Values estimated by a neural network for real and hypothetical materials (not calculations).

[ML-r²SCAN+rVV10 with HSE06 band edges] NiAl(110)/ZnTiO₃(0001): electron Schottky barrier = 1.32 eV
[ML-r²SCAN+rVV10 with HSE06 band edges] Ga(010)/Y₂Si₂O₇(111): electron Schottky barrier = 2.40 eV
[ML-r²SCAN+rVV10 with HSE06 band edges] Fe(110)/tetragonal zirconia-structured ZrO₂(101): electron Schottky barrier = 1.64 eV
[ML-r²SCAN+rVV10 with HSE06 band edges] Ni(111)/SnO(001): electron Schottky barrier = -0.21 eV
[ML-r²SCAN+rVV10 with HSE06 band edges] Ru(0001) on LiYF4(112) (scheelite structure): electron Schottky barrier = 4.23 eV
[ML-r²SCAN+rVV10 with HSE06 band edges] Sn(100)/ThO₂(111): electron Schottky barrier = 2.48 eV
[ML-r²SCAN+rVV10 with HSE06 band edges] NiAl(110)/YAlO₃(001): electron Schottky barrier = 3.33 eV
[ML-r²SCAN+rVV10 with HSE06 band edges] AgMg(110) on Al2O3(01−12) (corundum structure): electron Schottky barrier = 3.39 eV